Values estimated by a neural network for materials that may not exist (not simulated directly)

When a VZn$_3$ contact to BeTe(110) is calculated with ML-r2SCAN with HSE06 band edges (remark: this method failed a lab check), the E$_F$ − E$_v$ at the interface is 0.63 eV.

When a M'-type GdTaO$_4$(001)/tetragonal BaTiO$_3$(210) stack is calculated with ML-r2SCAN+rVV10, the shortest interatomic distance across the interface is 1.96 Å.

When MgHg$_4$TeSe$_4$ [I$\bar{4}$m2, No. 119] is calculated with ML-r2SCAN+rVV10, the magnetic moment is 0.000 Bohr magnetons per atom.

When Pd$_{13}$Te$_3$ [Fd$\bar{3}$m, No. 227] is calculated with ML-r2SCAN meta-GGA, the imaginary part of the dielectric constant due to interband transitions at 1 eV is 38.3.

When FeCdLiF$_6$ [P$\bar{3}$1c, No. 163] is calculated with ML-r2SCAN shifted to the HSE06 gap, the RI at 589 nm (polarization ⊥ c) is 1.55.

We ran ML-r2SCAN+rVV10 with HSE06 band edges on Fe on Sc's site in YSc2In3Se6 [C2/m] (in the growth that favours it most) (remark: further charges may be stable) and found that its charge-state 0 formation energy (E$_F$ at the VB maximum) is 0.43 eV.

When In$_4$AgRh$_3$ [R$\bar{3}$m, No. 166] is calculated with ML-r2SCAN meta-GGA, the intensity reflection coefficient at 450 nm is 37.9 %.

We ran ML-r2SCAN+rVV10 on NiP$_2$Se$_2$S$_4$ [Pc, No. 7] and found that its C33 is 32 GPa.

When SrAgScSe2S [Cmcm] is calculated with ML-r2SCAN meta-GGA, the polaron effective mass m$_p$* (holes) is 0.73 mₑ.

When CdCs$_2$Ge$_2$S$_6$ [Cc, No. 9] is calculated with ML-r2SCAN meta-GGA, the maximum effective transverse piezoelectric stress constant of a clamped thin film is 0.197 C m⁻².

When Ca$_3$SeO$_6$ [R$\bar{3}$, No. 148] (T = 300 K) is calculated with ML-r2SCAN meta-GGA, the median v$_g$ of heat-carrying phonons is 3.66 km s⁻¹.

When Rb2PbF4 [Pbam] is calculated with ML-r2SCAN+SOC, the spin-splitting coefficient α$_{VB}$ is 0.0000 eV Å.

When NaPO$_3$ [P$\bar{1}$, No. 2] is calculated with ML-r2SCAN meta-GGA, the electronic band gap at the r2SCAN level without SOC is 6.11 eV.

We ran ML-r2SCAN meta-GGA on Y5TaB6 [C2/m] and found that its Young's modulus is 170 GPa.

We ran ML-r2SCAN+rVV10 on BaRhGe [P4/nmm] and found that its plasmonic figure of merit −ε′/ε″ at 633 nm is 0.06.

When In2NbO5 [P-1] is calculated with ML-r2SCAN meta-GGA, the cell volume per atom is 13.5 Å3/atom.